Predictions of a model fitted to DFT for real and hypothetical materials (not calculations)

Within ML-r2SCAN meta-GGA, Pd₂Ba₃ (space group No. 167) is found to have a ħω_p of 2.0 eV.
Within ML-r2SCAN with HSE06 band edges, substitutional Al on the Mg site (Al_Mg) in magnesium orthostannate (space group No. 55) (growth conditions most conducive to defect formation) (remark: further charges may be stable) is found to have a defect formation energy E^f for a mid-gap Fermi level of -0.4 eV.
an orthorhombic KO(110)/tetragonal AgAlS₂(101) junction was studied in ML-r2SCAN+rVV10 with HSE06 band edges, where its band offset VBM(KO) − VBM(AgAlS₂) equals 0.4 eV.
Cr₄In₂C₃Bi₂ (space group No. 164) was studied in ML-r2SCAN+rVV10, where its bulk modulus B0 equals 68 GPa.
Within ML-r2SCAN+rVV10 with HSE06 band edges, a tetragonal LaOCl(001)/orthorhombic Cu₂HgSiSe₄(010) junction is found to have a band offset VBM(LaOCl) − VBM(Cu₂HgSiSe₄) of -2.2 eV.
Sn₂SiSe₆ (space group No. 72) was studied in ML-r2SCAN+rVV10 (remark: without LO-TO splitting), where its top zone-centre optical mode equals 447 cm-1.
Within ML-r2SCAN meta-GGA, Na4Ca2TiP4 (space group Cc) is found to have a modulus of rigidity of 22 GPa.
a-Zn₀.₄₇Ge₀.₂₆W₀.₂₂Sn₀.₀₅O₁.₇₅ was studied in ML-r2SCAN with HSE06's shift (remark: a learned potential made the glass; this method failed a lab check), where its estimated Tauc gap energy ET equals 4.1 eV.
Within ML-r2SCAN meta-GGA, CuRb₅As₂ (space group No. 194) (at a temperature of 300 K) is found to have an isotopically pure lattice thermal conductivity of 0.5 W/(m·K).
Rb2UMgS4 (space group P2/m) was studied in ML-r2SCAN+rVV10, where its hole effective mass equals 3.2 mₑ.
Within ML-r2SCAN meta-GGA, Cr₃Tm₂Ca₃Se₃O₂₁ (space group No. 4) is found to have a hole effective mass of 24 mₑ.
Cd₂AlNaCs₂Te₅ (space group No. 2) (temperature: 300) was studied in ML-r2SCAN meta-GGA, where its Tr(κL)/3 of the isotopically pure material at 300 K (BTE, r2SCAN functional) equals 0.28 W/(m·K).
Within ML-r2SCAN+U, GaEuCsO₃ (space group No. 63) is found to have a ħω_p of 0.6 eV.
a hexagonal TaSi₂(10-10) contact to tetragonal SrMoO₄(001) was studied in ML-r2SCAN+rVV10 with HSE06 band edges (remark: this method failed a lab check), where its n-type SBH equals 0.6 eV.
Within ML-r2SCAN+rVV10, a-Si₀.₂₉Ga₀.₂₇Zr₀.₂₂Sn₀.₂₂O₁.₈₆₅ (remark: a learned potential made the glass) is found to have an elastic modulus of 100 GPa.
A Zr self-interstitial (Zrᵢ) in ZrCa₂Se₄ (space group No. 55) was studied in ML-r2SCAN with HSE06 band edges (remark: further charges may be stable), where its (+1/0) CTL above the VBM equals 1.6 eV.